Estimates, from a fitted model

Table. ML-estimated conductivity effective mass of electrons [m₀].
Eu₀.₀₆TePb₀.₉₄ (#225) | 0.068
In0.85Rh0.15I2 | 1.1
Cd₉Ga₆Se₂S₁₆ | 0.21
CoCl (cobalt(I) chloride) | 4.5
ZnC2 | 0.49
Al₈SbAs₇ | 0.37
BaBrN3F10 | 13
Ba₂B₂Se₅ (#4) | 1.8
Hg₀.₂₄Cd₀.₇₆Cr₂Se₄ | 0.20
Al₂BeS₄ | 0.58
SnCl₄ (tetrachlorostannane) | 0.78
AgIn₅O₈ | 0.23
FeBiSBr₃ | 3.4
Na0.4SmTl0.6Te2 | 0.50
Li₃LaSb₂ | 0.36
CoBr | 2.6